Surrogate-model predictions

ML-HSE06 run on orthorhombic Si2N2O, substitutional Cu on the Si sublattice paired with a V_Si vacancy (remark: shallow levels aren't counted) finished: location of ε(-5/-6) above the valence band edge = 4.66 eV
surrogate HSE06 run on monoclinic HfO2 (space group P21/c), nearest-neighbour configuration of the Ni_i defect and one As atom in place of a host O atom (remark: shallow levels aren't counted) finished: location of ε(+1/0) above the valence band edge = 2.64 eV
surrogate HSE06 run on wurtzite GaN, barium on the gallium site next to a potassium atom occupying a gallium site (remark: shallow levels aren't counted) finished: -1/-2 ionization level above the VBM = 1.68 eV
ML-estimated HSE06 run on Hf0.5Zr0.5O2 in hafnia's polar orthorhombic form, with Hf and Zr in alternate (001) planes, Mn_i defect and the S_O substitutional defect side by side (remark: shallow levels aren't counted) finished: energy of the +7/+6 transition above the valence band top = 1 eV
estimated HSE06 run on corundum (Al2O3), Sc at a site normally held by Al paired with the Sr_Al substitutional defect at nearest-neighbour distance (remark: shallow levels aren't counted) finished: E(0/-1) − E_VBM = 1.29 eV
ML-HSE06 run on wurtzite ZnO, F_O substitutional defect directly beside the N-on-O substitution (remark: shallow levels aren't counted) finished: ε(+1/0) above the valence band maximum = 0.9 eV
surrogate HSE06 run on bulk 2H-MoS2, nearest-neighbour pair of an extra Ni atom between lattice sites and La on the Mo sublattice (remark: shallow levels aren't counted) finished: ε(0/-1) − E_V = 1.11 eV
ML-HSE06 run on monoclinic ZrO2, extra K atom between lattice sites directly beside W on the Zr sublattice (remark: shallow levels aren't counted) finished: ε(0/-1) − E_V = 4.98 eV